Estimates for ideal, clean interfaces

| Crystal | Method | Remark | Work of separation [J/m²] |
|---|---|---|---|
| BaAg$_{5}$(0001) grown on SrSn(001) | ML-estimated r2SCAN+rVV10 | - | 1.27 |
| CaTi$_{2}$O$_{4}$(001) grown on Li$_{2}$ZrF$_{6}$(10-10) | ML-estimated r2SCAN+rVV10 | this method failed a lab check: work of separation | 1.37 |
| Ir(111) on TiSi2(111) (C54 structure) | ML-estimated r2SCAN+rVV10 | this method has passed no lab check, and failed one on pairs that react | 4.18 |
| GdVO$_{4}$(100) grown on V$_{2}$O$_{5}$(001) | ML-estimated r2SCAN+rVV10 | - | 0.69 |